Estimates, from a fitted model

For each compound: ML-estimated bandgap [electronvolts]; ML-estimated Debye temperature Θ_D [K]; ML-estimated enthalpy of formation [eV per atom]; ML-estimated highest phonon frequency [cm^-1]; ML-estimated bulk modulus [GPa]
Sm3HfGaCuS9 is 1.80, 285, -1.8, 402, 74
K1.21Cs0.79MnH9 (P-62m) is 3.25, 265, -0.13, 1917, 17
Cs3Sb0.42Bi1.58Cl9 is 2.94, 144, -1.6, 304, 14
La2MgO4 is 5.06, 452, -3.5, 620, 130
SrLaGeH is 0.52, 269, -0.78, 774, 47
Sr(InSe2)2 is 2.38, 196, -1.1, 235, 33
Sb2Se1.6S1.4 is 1.34, 188, -0.27, 295, 29
Ba3GeH0.06O0.94 is 0.55, 204, -1.5, 330, 43
ZnCu2Ge0.08Sn0.92Se4 is 1.03, 250, -0.48, 244, 62
RbH7Se4 is 3.74, 150, -0.29, 2871, 9
Be2.9Zn0.1Fe2Si6O18 is 3.67, 681, -2.9, 1194, 140
CoAsO is 0.94, 497, -1.0, 527, 170
Fe0.03Ca0.97Cl2 is 5.33, 270, -2.7, 256, 28
As0.93P0.07 is 0.67, 247, 0.01, 365, 37
Sr6SbP3O12F6 is 5.10, 367, -3.3, 1151, 69
ZnBi2O4 (Fd-3m) is 2.50, 253, -1.4, 616, 65
SnS0.5O1.5 is 2.75, 359, -1.6, 639, 80
Ca0.02W0.98O3 is 2.83, 389, -2.2, 1037, 110
Sc2ZnSe1.24S2.76 is 1.83, 325, -1.8, 360, 79
GaI2.97Cl0.03 is 2.92, 108, -0.61, 252, 10
Cs2SnBr0.71Cl5.29 is 4.14, 131, -1.8, 314, 11
RbYSe2 is 3.23, 236, -2.0, 193, 39
RuSi0.57Ge0.43 is 0.21, 435, -0.53, 416, 200
Ba3As2S8 is 2.44, 228, -1.3, 446, 34